CdZnF4 (space group I41/a) was studied in ML-r2SCAN with spin–orbit coupling, where its r2SCAN E_g w/ SOC equals 4.10 eV.